Output of a DFT surrogate for real and hypothetical materials (not simulated directly)

| Crystal | Theory | Remark | Result |
|---|---|---|---|
| GaAs1−xPx (x = 0.6875)/Zn0.875Mg0.125S0.1875Se0.8125 interface, strained to GaP (110) | ML-HSE06+SOC | this method failed a lab check | band offset CBM(Zn0.875Mg0.125S0.1875Se0.8125) − CBM(GaAs0.3125P0.6875) -0.13 eV |
| GaAs1−xSbx (x = 0.375)/Zn0.25Mg0.75Se0.75Te0.25 interface, strained to InP (110) | ML-HSE06+SOC | this method failed a lab check | band offset CBM(Zn0.25Mg0.75Se0.75Te0.25) − CBM(GaAs0.625Sb0.375) 0.57 eV |
| In0.75Al0.25As0.375Sb0.625/In0.3125Ga0.6875As0.9375P0.0625 interface, strained to AlAs (001) | ML-HSE06+SOC | this method failed a lab check | band offset CBM(In0.3125Ga0.6875As0.9375P0.0625) − CBM(In0.75Al0.25As0.375Sb0.625) -0.11 eV |
| In0.3125Ga0.6875As0.25Sb0.75/Al0.4375Ga0.5625As0.125Sb0.875 on GaSb(001) | ML-HSE06+SOC | this method failed a lab check | band offset CBM(Al0.4375Ga0.5625As0.125Sb0.875) − CBM(In0.3125Ga0.6875As0.25Sb0.75) 0.63 eV |
| InxAl1−xN (x = 0.1875)/AlxGa1−xN (x = 0.3125) interface, strained to Al0.375Ga0.625N (0001) | ML-HSE06+SOC | this method failed a lab check | band offset CBM(Al0.3125Ga0.6875N) − CBM(In0.1875Al0.8125N) 0.07 eV |
| GaAs1−xSbx (x = 0.5625)/HgxCd1−xS (x = 0.25) interface, strained to In0.375Al0.625As (001) | ML-HSE06+SOC | this method failed a lab check | band offset CBM(Hg0.25Cd0.75S) − CBM(GaAs0.4375Sb0.5625) -0.76 eV |
| Si0.625Ge0.3125Sn0.0625/Si0.5Ge0.5 on GaAs(110) | ML-HSE06+SOC | this method failed a lab check | band offset CBM(Si0.5Ge0.5) − CBM(Si0.625Ge0.3125Sn0.0625) 0.05 eV |
| Al0.125Ga0.875As/Al0.9375Ga0.0625As0.875Sb0.125 on GaAs(001) | ML-HSE06+SOC | this method failed a lab check | band offset CBM(Al0.9375Ga0.0625As0.875Sb0.125) − CBM(Al0.125Ga0.875As) -0.01 eV |
| Al0.125Ga0.875As0.625Sb0.375/InP interface, strained to InP (110) | ML-HSE06+SOC | this method failed a lab check | band offset CBM(InP) − CBM(Al0.125Ga0.875As0.625Sb0.375) -0.12 eV |
| In0.75Al0.25As0.3125P0.125Sb0.5625/InAs on GaSb(001) | ML-HSE06+SOC | this method failed a lab check | band offset CBM(InAs) − CBM(In0.75Al0.25As0.3125P0.125Sb0.5625) -0.67 eV |
| In0.9375Al0.0625As0.25P0.75/AlAs1−xSbx (x = 0.625) interface, strained to GaSb (001) | ML-HSE06+SOC | this method failed a lab check | band offset CBM(AlAs0.375Sb0.625) − CBM(In0.9375Al0.0625As0.25P0.75) 0.74 eV |
| In0.5625Ga0.4375P0.9375Sb0.0625/InAs1−xPx (x = 0.4375) interface, strained to InP (001) | ML-HSE06+SOC | this method failed a lab check | band offset CBM(InAs0.5625P0.4375) − CBM(In0.5625Ga0.4375P0.9375Sb0.0625) -0.36 eV |
| InxAl1−xAs (x = 0.5)/MgS1−xSex (x = 0.6875) interface, strained to InP (110) | ML-HSE06+SOC | this method failed a lab check | band offset CBM(MgS0.3125Se0.6875) − CBM(In0.5Al0.5As) 0.38 eV |
| InxGa1−xAs (x = 0.125)/InxAl1−xAs (x = 0.5) interface, strained to InAs (110) | ML-HSE06+SOC | this method failed a lab check | band offset CBM(In0.5Al0.5As) − CBM(In0.125Ga0.875As) 0.55 eV |
| In0.375Ga0.625As0.125P0.875/In0.0625Al0.9375As0.625P0.375 interface, strained to In0.475Al0.525As (001) | ML-HSE06+SOC | this method failed a lab check | band offset CBM(In0.0625Al0.9375As0.625P0.375) − CBM(In0.375Ga0.625As0.125P0.875) 0.04 eV |
| InxAl1−xAs (x = 0.625)/AlxGa1−xAs (x = 0.0625) interface, strained to Ge (110) | ML-HSE06+SOC | this method failed a lab check | band offset CBM(Al0.0625Ga0.9375As) − CBM(In0.625Al0.375As) 0.15 eV |
| Ge1−xSnx (x = 0.09375)/GaAs interface, strained to Si (001) | ML-HSE06+SOC | this method failed a lab check | band offset CBM(GaAs) − CBM(Ge0.90625Sn0.09375) 0.09 eV |
| AlAs1−xPx (x = 0.8125)/In0.0625Ga0.9375As0.625Sb0.375 interface, strained to AlAs (001) | ML-HSE06+SOC | this method failed a lab check | band offset CBM(In0.0625Ga0.9375As0.625Sb0.375) − CBM(AlAs0.1875P0.8125) 0.32 eV |
| AlxGa1−xP (x = 0.6875)/Al0.8125Ga0.1875As0.875P0.125 interface, strained to Ge (110) | ML-HSE06+SOC | this method failed a lab check | band offset CBM(Al0.8125Ga0.1875As0.875P0.125) − CBM(Al0.6875Ga0.3125P) 0.21 eV |
| InxGa1−xAs (x = 0.5625)/AlAs1−xSbx (x = 0.4375) interface, strained to GaAs (001) | ML-HSE06+SOC | this method failed a lab check | band offset CBM(AlAs0.5625Sb0.4375) − CBM(In0.5625Ga0.4375As) 0.47 eV |
| CdS1−xSex (x = 0.4375)/Al0.5625Ga0.4375As0.4375Sb0.5625 interface, strained to In0.375Ga0.625As (001) | ML-HSE06+SOC | this method failed a lab check | band offset CBM(Al0.5625Ga0.4375As0.4375Sb0.5625) − CBM(CdS0.5625Se0.4375) 1.14 eV |
| In0.8125Ga0.1875Sb0.5P0.5/AlP interface, strained to InP (001) | ML-HSE06+SOC | this method failed a lab check | band offset CBM(AlP) − CBM(In0.8125Ga0.1875Sb0.5P0.5) -0.16 eV |
| AlAs1−xSbx (x = 0.25)/In0.5Al0.5As0.5P0.5 interface, strained to GaAs (001) | ML-HSE06+SOC | this method failed a lab check | band offset CBM(In0.5Al0.5As0.5P0.5) − CBM(AlAs0.75Sb0.25) 0.16 eV |
| Ge/InAs1−xPx (x = 0.8125) interface, strained to InP (001) | ML-HSE06+SOC | this method failed a lab check | band offset CBM(InAs0.1875P0.8125) − CBM(Ge) 0.11 eV |